compound  symmetry  case  method  remark  result
SrMn₂Sb₂  I4/mmm, #139  -  ML-HSE06  -  electronic permittivity 12
CuAl₃₂Se₃₁  Cm, #8  -  ML-r²SCAN  -  shear modulus 18 GPa
interface between crystalline NbAlN₂ and a-HfO₂  -  -  ML-r²SCAN  a learned potential made the glass  unrelaxed work of separation 2.9 J/m²
PmP₂O₆Br  P1̄, #2  (0 0 1)-oriented surface  ML-r²SCAN  -  surface energy 0.2 J/m²
Sr-terminated orthorhombic perovskite-type strontium stannate (010) with a beryllium (0001) overlayer  -  -  ML-r²SCAN+rVV10 with HSE06 band edges  -  electron barrier 0.4 eV
amorphous SiO2/HfO2 with an oxide layer of 50% Dy and 50% Zr, at 3.6×10¹⁴ cations/cm²  -  -  ML-r²SCAN  a learned potential made the glass; this method failed a lab check; the HfO2 is largely crystalline  threshold shift -0.23 V
Cs₄Na₆Hf₅N₁₀  P1, #1  (0 1 1̄)-oriented surface  ML-r²SCAN  -  ionization potential 1.7 eV
Y2Zr3Sc2Ti2N3  P4/mmm  -  ML-r²SCAN+rVV10  -  energy of formation -1.0 eV per atom
largely disordered CaPt on amorphous HfO2 with 4.5 O/nm² between them  -  -  ML-r²SCAN  a learned potential made the glass  unrelaxed work of separation 3.4 J/m²
CaRhSb  Pnma, #62  -  ML-r²SCAN  -  energy of formation -0.9 eV per atom
amorphous Cu54Si46 oxide  -  -  ML-r²SCAN+rVV10  a learned potential made the glass  density 3.6 g/cm³
Hf₂Ta₂C₃  C2/c, #15  (1 1 0)-oriented surface  ML-r²SCAN  -  surface energy 2.8 J/m²
Y₆Ca₂BiTe₃  C2/m, #12  -  ML-r²SCAN+rVV10  -  predicted band gap 0.0 eV
RbBe2P3O10  C2/c  -  ML-r²SCAN  -  mean electron mass 0.5 electron masses
Pa7Ta7Cu6O38  P63/m  -  ML-r²SCAN+rVV10  -  energy of formation -3.0 eV per atom
amorphous Al70Hf16Si14 oxide  -  -  ML-r²SCAN  a learned potential made the glass  static dielectric constant 9